Within ML-HSE, Tm on Zn's site in Sr2ZnO3 [Pnma] (remark: further charges may be stable; 4f levels left out) is found to have a transition level below conduction band (+1/0) of 0.01 eV.
Arsenic incorporated on the fluorine sublattice in barium hexafluorostannate [R-3, #148] was studied in ML-r²SCAN with HSE06 band edges (remark: further charges may be stable), where its transition level below conduction band (+1/0) equals 3.48 eV.
W on Mg's site in Sr2MgWO6 [P21/c] was studied in ML-HSE (remark: further charges may be stable), where its transition level below conduction band (+1/0) equals 0.48 eV.
Nitrogen incorporated on the oxygen sublattice in yttria [C2/m, #12] was studied in ML-HSE (remark: further charges may be stable), where its transition level below conduction band (+1/0) equals 4.00 eV.
Within ML-HSE, Cu on Al's site in Al2O3 [Pna21] (remark: further charges may be stable) is found to have a transition level below conduction band (+1/0) of 6.35 eV.
Within ML-r²SCAN+rVV10 with HSE06 band edges, lithium incorporated on the calcium sublattice in Ca₄As₂O [I4/mmm, #139] (remark: further charges may be stable) is found to have a transition level below conduction band (+1/0) of 2.03 eV.
Within ML-HSE, Pb on Tl's site in Tl4Sn3O12 [P1] (remark: further charges may be stable) is found to have a transition level below conduction band (+1/0) of 0.02 eV.
Within ML-r²SCAN with HSE06 band edges, Zr on Sc's site in Sc3InS6 [R3] (remark: further charges may be stable) is found to have a transition level below conduction band (+1/0) of 0.13 eV.
Within ML-r²SCAN with HSE06 band edges, thulium incorporated on the barium sublattice in NASICON-type BaZr₄(PO₄)₆ (remark: further charges may be stable; 4f levels left out) is found to have a transition level below conduction band (+1/0) of 0.96 eV.
Within ML-r²SCAN+rVV10 with HSE06 band edges, nickel incorporated on the oxygen sublattice in matlockite-type neodymium oxychloride (remark: further charges may be stable; 4f levels left out) is found to have a transition level below conduction band (+1/0) of 3.22 eV.
Within ML-HSE, a ruthenium vacancy defect in rutile-type ruthenium(IV) oxide (remark: further charges may be stable) is found to have a transition level below conduction band (+1/0) of 0.95 eV.
Within ML-HSE, Pb on S's site in PbS [Fm-3m] (remark: further charges may be stable) is found to have a transition level below conduction band (+1/0) of 0.38 eV.
Within ML-r²SCAN with HSE06 band edges, F on O's site in Dy(SeO3)F [P21/m] (remark: further charges may be stable; 4f levels left out) is found to have a transition level below conduction band (+1/0) of 3.16 eV.
Within ML-r²SCAN with HSE06 band edges, a native palladium interstitial in Mg₂PdO₄ [Pbam, #55] (remark: further charges may be stable) is found to have a transition level below conduction band (+1/0) of 1.01 eV.
Within ML-HSE, niobium incorporated on the zirconium sublattice in Pb₂ZrSiO₆ [R3m, #160] (remark: further charges may be stable) is found to have a transition level below conduction band (+1/0) of 0.89 eV.
S on N's site in MgHfN2 [I41/amd] was studied in ML-HSE (remark: further charges may be stable), where its transition level below conduction band (+1/0) equals 0.00 eV.
V on Mg's site in Mg3HgSe4 [Pmn21] was studied in ML-HSE (remark: further charges may be stable), where its transition level below conduction band (+1/0) equals 0.84 eV.
Within ML-HSE, dysprosium incorporated on the cadmium sublattice in CdZn₃Se₄ [P-43m, #215] (remark: further charges may be stable; 4f levels left out) is found to have a transition level below conduction band (+1/0) of 0.01 eV.
Within ML-r²SCAN with HSE06 band edges, carbon incorporated on the oxygen sublattice in Ca₂HfO₄ [Pbam, #55] (remark: further charges may be stable) is found to have a transition level below conduction band (+1/0) of 3.04 eV.
A native lanthanum interstitial in La₄Hf₃O₁₂ [P1, #1] was studied in ML-HSE (remark: further charges may be stable), where its transition level below conduction band (+1/0) equals 0.96 eV.
A zinc vacancy defect in Sr₂ZnTiO₅ [Cmc2₁, #36] was studied in ML-r²SCAN with HSE06 band edges (remark: further charges may be stable), where its transition level below conduction band (+1/0) equals 3.09 eV.
The hydrogen interstitial in Cu₂CdGeTe₂S₂ [C2, #5] was studied in ML-r²SCAN with HSE06 band edges (remark: further charges may be stable), where its transition level below conduction band (+1/0) equals 0.07 eV.
Within ML-r²SCAN with HSE06 band edges, a native oxygen interstitial in calcium plumbate [Pbam, #55] (remark: further charges may be stable) is found to have a transition level below conduction band (+1/0) of 1.86 eV.
Within ML-r²SCAN with HSE06 band edges, neodymium incorporated on the mercury sublattice in Mg₂HgZnO₄ [R3, #146] (remark: further charges may be stable; 4f levels left out) is found to have a transition level below conduction band (+1/0) of 0.06 eV.